K(O2)4 [R-3m, rhombohedral] / ML-r²SCAN+rVV10 (remark: without LO-TO splitting) / ω_max(Γ): 1558 cm⁻¹